Surrogate-model predictions

Task: estimate the estimated HSE06 result for a single Be atom replacing Si immediately neighbouring As occupying one O site in zircon (ZrSiO4) (remark: shallow levels aren't counted).
Answer: ε(0/-1) referenced to the valence band edge 3 eV

Task: estimate the ML-predicted HSE06 result for one S atom in place of a host O atom with interstitial N as its nearest neighbour in monoclinic Ga2O3.
Answer: binding energy (positive if they attract) (S_O(0) + N_i(0) → S_O–N_i(0)) -0.12 eV

Task: estimate the estimated r2SCAN result for migration of interstitial Ge in Cu2O (Pn-3m) (cuprite, charge +2).
Answer: diffusion barrier 0.67 eV

Q: What does surrogate HSE06 give for As on Ga's site next to O on N's site in hexagonal GaN?
A: The binding energy for As_Ga(0) + O_N(+1) → As_Ga–O_N(+1) is 0.88 eV.

Task: estimate the ML-estimated HSE06 result for the C-on-As substitution immediately neighbouring an extra Be atom between lattice sites in zinc-blende GaAs.
Answer: complex binding energy with E_F at mid-gap 1.09 eV

Task: estimate the estimated HSE06 result for a complex of Li replacing a Zn atom and interstitial N in sphalerite (ZnS).
Answer: binding energy (attraction positive) for Li_Zn(-1) + N_i(+1) → Li_Zn–N_i(0) 1.07 eV

Q: What does estimated HSE give for Sc on In's site next to interstitial vanadium (V, which isn't a vacancy) in zinc-blende InP (F-43m)?
A: The binding energy for n-type limit, EF = Ec (energy cost of separating the pair) is 0.24 eV.

Q: What does surrogate r2SCAN give for Sr hopping via vacancies in TiN (Fm-3m) (rock-salt, on N's site, paired with a vacancy of N)?
A: The rate-limiting migration barrier is 3.33 eV.

Q: What does ML-estimated HSE06 give for Fe on Hf's site next to interstitial H in Hf0.5Zr0.5O2 in hafnia's polar orthorhombic form, with Hf and Zr in alternate (001) planes (remark: shallow levels aren't counted)?
A: The transition level above valence band (0/-1) is 2.91 eV.

Q: What does estimated HSE06 give for the As_O substitutional defect and Nb substituting for Hf on neighbouring sites in monoclinic HfO2 (remark: shallow levels aren't counted)?
A: The CBM-referenced depth of ε(+2/0) is 3.6 eV.

Task: estimate the estimated HSE06 result for a nearest-neighbor pair of oxygen substituting for nitrogen and indium replacing a boron atom in bulk hexagonal BN.
Answer: defect-pair binding energy for In_B(0) + O_N(0) → In_B–O_N(0) 3.07 eV

Task: estimate the ML-HSE06 result for the V_In-O_i pair in crystalline InGaZnO4, with Ga and Zn ordered in rows (remark: shallow levels aren't counted).
Answer: +1/-1 ionization level above the VBM 1.19 eV

Task: estimate the ML-predicted r2SCAN result for Pt on interstitial sites carrying total charge +1 in AlN (wurtzite).
Answer: long-range migration barrier 1.08 eV

Task: estimate the surrogate HSE06 result for one Be atom in place of a host Al atom with Ti at a site normally held by Al as its nearest neighbour in α-Al2O3.
Answer: binding energy for E_F pinned at the valence band's top -0.43 eV

Q: What does estimated HSE06 give for Ca on In's site next to Li on In's site in c-In2O3?
A: The binding energy (positive if they attract) (Fermi level at mid-gap) is 0.36 eV.

Task: estimate the ML-HSE06 result for a C_i interstitial beside Zr replacing a W atom in 2H-WSe2 (P63/mmc).
Answer: pair binding energy for a Fermi level at the conduction band's bottom 0.93 eV